Estimates from a network trained on simulations for possibly hypothetical materials (not calculations)

compound	space group	functional	remark	result
L21 AlHfRu2	-	ML-r2SCAN meta-GGA	-	longitudinal sound speed 5.44 km/s
NiCo3Ti2	R-3m	ML-r2SCAN meta-GGA	-	permittivity at 633 nm (ε2) 27.8
LaYGa2O6	Pmc21	ML-r2SCAN meta-GGA	-	largest longitudinal d 1.3 pC/N
amorphous Co75Zr25 oxide	-	ML-r2SCAN+rVV10	a learned potential made the glass	mean bond length 2.052 Å
GdMgFe5O10	P-6	ML-r2SCAN shifted to the HSE06 gap	-	onset of direct absorption at 1 per μm 3.20 eV
Cu3RhSc4	R-3m	ML-r2SCAN meta-GGA	-	absorption of a small sphere in water (700 to 1350 nm) 8.28 μm²/μm³
Sn5Ru12	R32	ML-r2SCAN meta-GGA	-	size of the spin polarisation at Fermi level 4.7 %
ordered SrTe0.5S0.5	R-3m	ML-r2SCAN+rVV10	-	minimum lattice thermal conductivity 0.526 W/(m K)
AlZn2BaGe	I4mm	ML-r2SCAN meta-GGA	-	least unscreened plasma energy over polarisations 3.77 eV
Al3Sc(111) on VN(110) (rock salt structure)	-	ML-r2SCAN+rVV10	this method failed a lab check	contact angle 17 degrees
V7Sr7GeCl36O7F	Pbcm	ML-HSE06 hybrid DFT	-	refractive index 1.74
LuY2K3O6	Pna21	ML-r2SCAN shifted to the HSE06 gap	-	refractive index at 589 nm 1.84
ordered Nb0.5Ta1.5Co	Fmm2	ML-r2SCAN meta-GGA	-	states at Fermi level with spin-orbit coupling 0.84 per eV per atom
KUTiO5	C2/c	ML-r2SCAN+U	-	Curie Weiss temperature -12 K
CuPd6Cr	Fm-3m	ML-r2SCAN meta-GGA	-	Young's modulus 147 GPa
MnMg3K7Si7Te18	C2/m	ML-r2SCAN meta-GGA	-	highest phonon frequency 422 cm-1